amorphous Nb0.7Sb0.3O2.5 on a 1L WS2 substrate; ML-r2SCAN with hybrid band edges (remark: a learned potential made the glass; this method failed a lab check); CBO (insulator relative to the semiconductor): 0.06 eV
amorphous Al0.6B0.4O1.5 on a Ge substrate; ML-r2SCAN with hybrid band edges (remark: a learned potential made the glass; this method failed a lab check); CBO (insulator relative to the semiconductor): 3.69 eV